Estimates, from a fitted model

Columns: ML-estimated melting point T_m [K]; ML-estimated bulk modulus [GPa]; ML-estimated θ_D [kelvin]; ML-estimated isotropic shear modulus [GPa]; ML-estimated volume per atom [Å³]
PtCs 1019, 25.3, 110, 9.2, 34.8
ScTa2 2165, 124, 205, 41.0, 20.1
BaNa3ScBr8 824, 17.5, 168, 8.9, 30.7
CB 2106, 229, 1337, 205, 7.63
GaNi2 1286, 174, 364, 59, 11.62
Re3FeCsO12 956, 26.7, 212, 14.5, 17.59
MgN2O6 647, 28.0, 355, 14.2, 12.01
OsCe3K9Cl22 825, 19.1, 190, 8.7, 29.2
HoS0.99O0.01 (Fm-3m) 2560, 99, 264, 52, 20.2
F 78.0, 4.01, 157, 3.52, 15.15
ordered In0.8Ga1.2S3 1248, 41.2, 263, 20.9, 23.0
Cr3Nb4O19 1066, 38.7, 358, 28.7, 14.42
Cu2Al 1187, 123, 375, 51, 12.73
I1.63Cs0.37TeBr6 (Fm-3m) 451, 9.4, 103, 4.97, 37.8
SnNa5 676, 15.3, 214, 7.6, 31.0
OSc 2720, 173, 666, 108, 11.30